# Learned estimates of DFT results for materials that may not exist (not simulated directly)

When SiGeAs₄O₁₄ in Cm is calculated with ML-r2SCAN, the mean longitudinal polar phonon is 74.9 meV.